Estimates, from a fitted model

# ML-estimated enthalpy of formation [eV atom⁻¹]; ML-estimated coefficient of linear thermal expansion [10⁻⁶/K]
Ga2CuO4 [Fd-3m] = -1.84 7.8
Li₂SnF₆ (lithium hexafluorostannate) = -2.99 23
B2Te3 = 0.06 14
NaTaBRhO₆ = -2.33 8
Fe₂Ru = 0.05 10
Ag3P = 0.03 20
CeMn12 = -0.07 16
Mg5Sb3 = -0.48 23
La2S2O = -3.02 12
TiSiO₄ (titanium orthosilicate) = -3.20 4.9
KCu₂S₂ = -0.69 29
Bi₈O₉ = -1.15 16
Ba2Si3S8 = -1.47 13
CsBiO₂ = -1.44 24
Sm₂Sn₂S₇ = -1.38 12
Ta₃Pt = -0.39 6.3
CoNi₂Si = -0.40 13
YbGa₃ = -0.47 19
Te₂SiH₄O₁₀ = -1.45 16
O₄Ta = -2.03 13
CaInSiO₄F = -3.01 9
LuRhSe₃ = -1.19 11
Al₁.₈NbCu₀.₂ = -0.41 10
TeSnO₅ = -1.42 5.6
Mg₅Pb₃ = -0.14 20
Na₂Gd₂H₄Cl₂O₅ = -2.27 18
TiEr = -0.03 9
CsCo₃BrO₂F₁₁ = -1.85 25
Pd₀.₃₁Cu₀.₆₉O = -0.75 8
IrIn = -0.20 10
ZnWF₆ [R-3, No. 148] = -2.60 17
GaRh₇ = -0.16 9